A fitted model's guesses for materials that may not exist.

- AlSb(110)/polar orthorhombic ZrO2(100), coincidence cell 2: ML-r2SCAN+rVV10 with HSE06 band edges ΔEv (AlSb relative to ZrO2) 4.0 eV
- Sr2La2Ga4O11 [Pmmm]: ML-r2SCAN+U estimated energy gap 2.6 eV
- Mo3Ga(110)/WSe2(0001) interface: ML-r2SCAN+rVV10 with HSE06 band edges (remark: this method failed a lab check) electron injection barrier 0.5 eV
- K2Na4Be2O5 [P4_2/mnm], K vacancy (V_{K}): ML-r2SCAN with HSE06 band edges (remark: further charges may be stable) acceptor ionization energy (0/1−) 1.4 eV
- Mg6P3N [Ia-3], (111) surface plane, from the bulk band edges: ML-HSE06 hybrid DFT IP 4.5 eV
- HfMo deposited on Al2O3: ML-r2SCAN meta-GGA (remark: a learned potential made the glass) W_sep (unrelaxed) 3.4 J/m^2
- Sc2S3 (scandium(III) sulfide) [Ia-3], migration of the Sc vacancy, ion charge: 3, path: the easiest: ML-r2SCAN on a learned potential's paths migration barrier Em 1.3 eV
- MgCdGe2As4 [I-4], B at an interstitial site (B_{i}): an ML model of the study of a defect (r2SCAN+rVV10, against HSE06's band edges) (remark: further charges may be stable) defect formation energy at mid-gap under the most favorable growth conditions 3.7 eV
- RuMo2Se4 [P-1], H at an interstitial site (H_{i}), under the most favorable growth conditions for the defect: ML-r2SCAN with HSE06 band edges (remark: further charges may be stable) defect formation energy with EF halfway between the VBM and CBM 1.4 eV
- crystalline Ru3Ti deposited on Al2O3, with 4.5 O/nm² at the interface: ML-r2SCAN meta-GGA (remark: a learned potential made the glass) W_sep (unrelaxed) 2.5 J/m^2
- bcc molybdenum, dilute Pt solute: ML-r2SCAN meta-GGA enthalpy of solution from the pure element 0.3 eV
- 2L 1T′-AlTe2: ML-r2SCAN+rVV10 (remark: this method failed a lab check) separation work 0.28 J/m^2
- Y3VFe5 [C2/c]: ML-r2SCAN meta-GGA modulus of rigidity (G) 44 GPa
- Na2Ni2(SO4)3 [P2_13]: ML-r2SCAN+U bulk modulus B0 69 GPa
- ZnGeAsP [Cc]: ML-HSEsol estimated energy gap 1.6 eV
- ZrOsBe4 [F-43m]: ML-HSE06 with spin-orbit coupling where it matters, averaged at 300 K, over all directions average hole effective mass (HSE06) 0.32 m₀
- PbTiO3/LaAl0.5Ga0.5O3 on PbZr0.75Sn0.25O3(001): an ML model of a dielectric-dependent hybrid with spin–orbit coupling (remark: this method failed a lab check) ΔEv (PbTiO3 relative to LaAl0.5Ga0.5O3) 1.0 eV
- KCuAlO3 [Pmma]: ML-r2SCAN+U estimated energy gap 2.1 eV
- β-Al0.5In0.5GaO3/β-AlIn0.5Ga0.5O3 on β-Ga2O3(010): an ML model of a dielectric-dependent hybrid with spin–orbit coupling (remark: this method failed a lab check) ΔEc (β-AlIn0.5Ga0.5O3 relative to β-Al0.5In0.5GaO3) 0.2 eV
- Li7VO6 [R3], Li and V on each other's sites, charge: 0: ML-r2SCAN meta-GGA defect formation energy E_form of a closely spaced antisite pair 2.3 eV
- hexagonal Co(0001)/CuBS2(101) interface: ML-r2SCAN+rVV10 (remark: this method failed a lab check) interface separation energy 2.0 J/m^2
- WOCl4 (tungsten oxytetrachloride) [I4]: ML-r2SCAN+rVV10 formation energy per atom -1.4 eV per atom
- Li4SrP2 [R-3m], antisite Sr on the Li sublattice (Sr_{Li}): ML-DD-RSH-CAM (remark: further charges may be stable) (1+/0) level relative to the valence band maximum 1.9 eV
- LaAlO3 (lanthanum aluminate) [R-3c], Cl substitutional on O (Cl_{O}): ML-r2SCAN with HSE06 band edges (remark: further charges may be stable) (1+/0) level relative to the valence band maximum 5.3 eV